Estimated by a model fitted to DFT

Within ML-estimated r²SCAN+rVV10, a NiSb(10-11) (P63/mmc)/Li2PdO2(011) (Immm) junction (remark: this method failed a lab check: work of separation) is found to have an interface separation energy of 1.03 J/m^2.
Within ML-estimated r²SCAN+rVV10, a ZrO2(100) (P42/nmc)/HfO2(010) (Pbca) junction is found to have an interface separation energy of 2.09 J/m^2.
Within ML-estimated r²SCAN+rVV10, a Ti5Se4(100) (I4/m)/Nb3Al2C(100) (P4132) junction is found to have an interface separation energy of 1.74 J/m^2.
Within ML-estimated r²SCAN+rVV10, a TaAs(103) (I41md)/PtS(112) (P42/mmc) junction (remark: this method failed a lab check: work of separation) is found to have an interface separation energy of 1.51 J/m^2.
Within ML-estimated r²SCAN+rVV10, a Ti(0001) (P63/mmc)/LaZn(100) (Pm-3m) junction is found to have an interface separation energy of 3.17 J/m^2.
a W(110) (Im-3m)/SnSb2Te4(0001) (R-3m) junction was studied in ML-estimated r²SCAN+rVV10 (remark: this method failed a lab check: work of separation), where its interface separation energy equals 2.01 J/m^2.
a BaBiO3(10-1) (C2/m)/MgO(100) (Fm-3m) junction was studied in ML-estimated r²SCAN+rVV10, where its interface separation energy equals 0.91 J/m^2.
W(110) on SiO2(001) (α-cristobalite structure) was studied in ML-estimated r²SCAN+rVV10 (remark: this method failed a lab check: a work of adhesion's change between two substrates), where its work of interfacial separation per unit area equals 2.24 J/m^2.